Surrogate-model predictions

A-type La2O3, Na at an interstitial site immediately neighbouring Ta on the La sublattice; estimated HSE06; pair binding energy (Ta_La(-2) + Na_i(-1) → Ta_La–Na_i(-3)): 0.57 eV
rock-salt MgO, extra Ni atom between lattice sites with an extra Cu atom between lattice sites as its nearest neighbour; ML-HSE06 (remark: shallow levels aren't counted); thermodynamic charge transition level (+4/+3) from the valence band: 1.45 eV
InP, vacancy-mediated S_P (V_P partner) with charge -2, zinc-blende; ML-predicted r2SCAN; migration barrier: 2.34 eV
alpha-Al2O3 (R-3c), S_O substitutional defect and the Ge-on-Al substitution side by side; surrogate HSE06; charge-conserving binding energy for Ge_Al(+1) + S_O(0) → Ge_Al–S_O(+1): 0.55 eV
HfZrO4 (Pc), B-on-Hf substitution in the first coordination shell of F substituting for O, an ordered alloy; ML-predicted HSE06; binding energy (positive if they attract) (B_Hf(0) + F_O(+1) → B_Hf–F_O(+1)): 0.57 eV
InGaZnO4 (P2/m), Sr on the In sublattice next to the Te-on-O substitution, an ordered alloy; ML-estimated HSE06; binding energy (Fermi level at the valence band's top): 1.74 eV
C (Fd-3m), vacancy-mediated Nb diffusion, diamond-cubic, on C's site, paired with a vacancy of C, charge +2; ML-predicted HSE06; migration enthalpy: 7.91 eV
wurtzite AlN, nearest-neighbor pair of a N interstitial and an Al vacancy; estimated HSE06; neutral-state association energy: 4.38 eV